Q: What does ML-r2SCAN meta-GGA give for the a-HfO<sub>2</sub>–V<sub>3</sub>Lu interface (remark: a learned potential made the glass)?
A: The rigid work of separation is 3.74 J m⁻².

Task: estimate the ML-r2SCAN meta-GGA result for the a-HfO<sub>2</sub>–W<sub>3</sub>Hf interface (remark: a learned potential made the glass).
Answer: rigid work of separation 3.45 J m⁻²

Q: What does ML-r2SCAN meta-GGA give for Rh3Mg on amorphous SiO2 (remark: a learned potential made the glass)?
A: The rigid work of separation is 1.26 J m⁻².

Q: What does ML-r2SCAN meta-GGA give for the a-HfO<sub>2</sub>–YPt interface (remark: a learned potential made the glass)?
A: The rigid work of separation is 2.87 J m⁻².

Q: What does ML-r2SCAN meta-GGA give for the a-SiO<sub>2</sub>–OsZr interface (remark: a learned potential made the glass)?
A: The rigid work of separation is 2.28 J m⁻².

Q: What does ML-r2SCAN meta-GGA give for the a-SiO<sub>2</sub>–Hf<sub>3</sub>Au interface (remark: a learned potential made the glass)?
A: The rigid work of separation is 2.44 J m⁻².

Task: estimate the ML-r2SCAN meta-GGA result for the a-ZrO<sub>2</sub>–largely disordered BeTi interface (remark: a learned potential made the glass).
Answer: rigid work of separation 4.56 J m⁻²

Task: estimate the ML-r2SCAN meta-GGA result for Ti3Sn on amorphous HfSiO4 (remark: a learned potential made the glass).
Answer: rigid work of separation 1.39 J m⁻²

Q: What does ML-r2SCAN meta-GGA give for the a-HfO<sub>2</sub>–PtSn interface (remark: a learned potential made the glass)?
A: The rigid work of separation is 0.55 J m⁻².

Q: What does ML-r2SCAN meta-GGA give for the a-Al<sub>2</sub>O<sub>3</sub>–crystalline Nb<sub>3</sub>MoC<sub>4</sub> interface, interfacial oxygen 4.5 nm⁻² (remark: a learned potential made the glass)?
A: The rigid work of separation is 2.12 J m⁻².

Q: What does ML-r2SCAN meta-GGA give for the a-ZrO<sub>2</sub>–crystalline Cu interface (remark: a learned potential made the glass)?
A: The rigid work of separation is 0.84 J m⁻².

Task: estimate the ML-r2SCAN meta-GGA result for W3Sb on amorphous HfO2 with 7 O/nm² between them (remark: a learned potential made the glass).
Answer: rigid work of separation 2.04 J m⁻²

Task: estimate the ML-r2SCAN meta-GGA result for the a-Al<sub>2</sub>O<sub>3</sub>–Sn<sub>3</sub>Cr interface (remark: a learned potential made the glass).
Answer: rigid work of separation 0.43 J m⁻²

Task: estimate the ML-r2SCAN meta-GGA result for the a-HfSiO<sub>4</sub>–crystalline TiN interface (remark: a learned potential made the glass).
Answer: rigid work of separation 1.07 J m⁻²

Q: What does ML-r2SCAN meta-GGA give for the a-Al<sub>2</sub>O<sub>3</sub>–MgMo interface (remark: a learned potential made the glass)?
A: The rigid work of separation is 1.62 J m⁻².

Task: estimate the ML-r2SCAN meta-GGA result for largely disordered HfPt on amorphous ZrO2 (remark: a learned potential made the glass).
Answer: rigid work of separation 4.46 J m⁻²